| Compound | Space group | Method | Cell volume per atom [Å³/atom] |
|---|---|---|---|
| In₄MoHf₅ | P4/mmm | ML-r²SCAN | 21 |